Machine-learning estimates, not calculations

ferroelectric orthorhombic hafnium dioxide, Cuᵢ–Ba_Hf pair by estimated hybrid DFT (HSE06) => association energy for Fermi level at the host's own trapped hole's level (energy released on pairing) -0.3 eV
wurtzite GaN (P63mc), As on N's site next to W on Ga's site by surrogate hybrid DFT (HSE06) (remark: shallow levels aren't counted) => (+2/+1) double donor level above the valence band 1.82 eV
c-silicon, Siᵢ–Feᵢ pair by estimated hybrid DFT (HSE06) => association energy for Feᵢ[+1] + Siᵢ[0] → (Feᵢ–Siᵢ)[+1] (energy released on pairing) 1.25 eV
monoclinic zirconium oxide (P2₁/c), Be_Zr–Ba_Zr pair by surrogate hybrid DFT (HSE06) (remark: shallow levels aren't counted) => (-2/-4) transition level above the valence band 2.57 eV
4H-SiC (P63mc), F on C's site next to O on C's site by surrogate hybrid DFT (HSE06) => association energy for F_C[+1] + O_C[+1] → (F_C–O_C)[+2] (energy released on pairing) 0.57 eV
ordered Hf₀.₅Zr₀.₅O₂ (Pc), Mg_Hf–Hf_Zr pair, alloy in an ordered configuration by estimated hybrid DFT (HSE06) (remark: shallow levels aren't counted) => (+1/0) donor level above the valence band 0.8 eV
corundum aluminium oxide, Al-vacancy-assisted migration of Al-site Sr, net charge -4 by ML-DFT (r2SCAN) => migration barrier 2.6 eV
C (Fd-3m), Mg on C's site next to Pt on C's site by ML-hybrid DFT (HSE06) => association energy for Mg_C[+1] + Pt_C[+1] → (Mg_C–Pt_C)[+2] (energy released on pairing) 5.22 eV
rhombohedral lanthanum aluminum oxide, v_Al–v_Al pair by surrogate hybrid DFT (HSE06) (remark: shallow levels aren't counted) => (-4/-6) transition level above the valence band 1.74 eV
c-indium sesquioxide, Se_O–Cu_In pair by surrogate hybrid DFT (HSE06) => association energy for Fermi level in the middle of the gap (energy released on pairing) 2.96 eV
wurtzite aluminum nitride (P6₃mc), B_Al–As_N pair by surrogate hybrid DFT (HSE06) (remark: shallow levels aren't counted) => (+2/+1) double donor level above the valence band 1.19 eV
zinc-blende ZnSe (F-43m), Liᵢ–Li_Zn pair by surrogate hybrid DFT (HSE06) => association energy for neutral defects (energy released on pairing) 3.03 eV